| Formula | Symmetry | Functional | Remark | Normalized volume derivative of the magnetic moment, (V/M)(dM/dV) |
|---|---|---|---|---|
| Y₆Mn₂CoGe₆ | Fmm2 | ML-r2SCAN | - | 0.61 |
| MgNi₂O₃ | P4₂/mnm | ML-r2SCAN+U | - | 0.11 |
| WMoO₄ | P6₃/m | ML-r2SCAN+U | - | 0.41 |
| Ba₂WMoO₆ | P2₁/c | ML-r2SCAN+U | - | 0.45 |
| V₆Ga₂O | I4/mmm | ML-r2SCAN | - | 5.03 |
| Ba₄La₂MoAuO₁₂ | C2/m | ML-r2SCAN+U | - | 0.23 |
| Zr3TiZn2RePt | Fmm2 | ML-r2SCAN | - | 4.78 |
| RhCoFeBi | F-43m | ML-r2SCAN | - | 0.48 |
| BaCaNiF₆ | P-31c | ML-r2SCAN+U | - | -0.03 |
| HgNi3Te4 | P-4m2 | ML-r2SCAN | - | 4.28 |
| Yb₅V₁₀Ni₄Pd₆ | Ima2 | ML-r2SCAN | - | 3.18 |
| CrSi2Ni2Sn | Pc | ML-r2SCAN | - | 2.11 |
| ErCoSb₅O₁₀ | P2₁/c | ML-r2SCAN+U | 4f moments left out | 0.01 |
| La₄Mn₃AlCo₅O₂₃ | I222 | ML-r2SCAN+U | - | 0.64 |
| GdPtGe | Pnma | ML-r2SCAN | - | 0.01 |
| KZnCrI₆ | P2₁/c | ML-r2SCAN+U | - | 0.14 |
| NiPd4 | I4/m | ML-r2SCAN | - | 0.38 |
| CuPtAsO₆ | C2/c | ML-r2SCAN+U | - | 0.06 |
| Zr₁₂V₃Ga₅Pt₁₀ | P2/m | ML-r2SCAN | - | 2.40 |
| ScZr₄Ni₅ | P4/mmm | ML-r2SCAN | - | 4.41 |
| LiMnGe2O6 | C2/c | ML-r2SCAN+U | - | 0.16 |
| Cr3Si4O12 | P21 | ML-r2SCAN+U | - | 0.12 |
| Ta₅Mo₄Ba | P4/mmm | ML-r2SCAN | - | 4.52 |
| La₂MnSb₂O₈(OH) | P2₁/m | ML-r2SCAN+U | - | 0.12 |
| Li₄LaSb₉Ir₂Au₁₂ | I4/mmm | ML-r2SCAN | - | 2.88 |
| NbMn3Zn2C2 | P3m1 | ML-r2SCAN | - | 1.07 |
| Co4AsN3 | Pm | ML-r2SCAN | - | 4.01 |
| Zr₂Ga₃Ir | R-3m | ML-r2SCAN | - | 1.29 |
| Dy2Ni3IrAs4 | P-4m2 | ML-r2SCAN | 4f moments left out | 2.20 |
| Fe₂CoPtC | P4/mmm | ML-r2SCAN | - | 0.65 |
| Ba₄MgCo | F-43m | ML-r2SCAN | - | 1.72 |